Mn12CoSi3 [Pmmm] / ML-DFT-r2SCAN / elastic anisotropy index Aᵁ: 0.5
K$_{3}$Sr$_{2}$Ti$_{3}$P$_{3}$O$_{19}$ [No. 8] / ML-DFT-r2SCAN / elastic anisotropy index Aᵁ: 0.6
VPd$_{3}$Pt$_{4}$ [No. 12] / ML-DFT-r2SCAN / elastic anisotropy index Aᵁ: 0.6
La$_{2}$PdGa$_{7}$ [No. 115] / ML-DFT-r2SCAN / elastic anisotropy index Aᵁ: 0.26
Lu$_{2}$Co$_{3}$Ru [No. 194] / ML-DFT-r2SCAN / elastic anisotropy index Aᵁ: 1.5
PtAgSb2 [P4mm] / ML-DFT-r2SCAN / elastic anisotropy index Aᵁ: 0.7
CrNi$_{2}$Al$_{5}$ [No. 176] / ML-DFT-r2SCAN / elastic anisotropy index Aᵁ: 0.11
Sr$_{8}$P$_{3}$SbSn$_{3}$ [No. 166] / ML-DFT-r2SCAN / elastic anisotropy index Aᵁ: 0.6
Cs$_{3}$ZnSe$_{4}$ [No. 221] / ML-r2SCAN+rVV10 / elastic anisotropy index Aᵁ: 0.8
Li$_{4}$Cr$_{3}$UO$_{14}$ [No. 2] / ML-DFT-r2SCAN / elastic anisotropy index Aᵁ: 1.5
Zr$_{5}$Ti$_{6}$Ga$_{5}$Au$_{4}$ [No. 63] / ML-DFT-r2SCAN / elastic anisotropy index Aᵁ: 0.3
Ti2MnCu [P4/mmm] / ML-DFT-r2SCAN / elastic anisotropy index Aᵁ: 0.4
Gd$_{5}$RhPd$_{4}$ [No. 123] / ML-DFT-r2SCAN / elastic anisotropy index Aᵁ: 0.09
C$_{8}$H$_{8}$TbPO$_{9}$ [No. 2] / ML-r2SCAN+rVV10 / elastic anisotropy index Aᵁ: 4
TiMnPd$_{6}$ [No. 191] / ML-DFT-r2SCAN / elastic anisotropy index Aᵁ: 0.8
Ca$_{2}$Sc$_{2}$CBi$_{2}$ [No. 139] / ML-DFT-r2SCAN / elastic anisotropy index Aᵁ: 0.7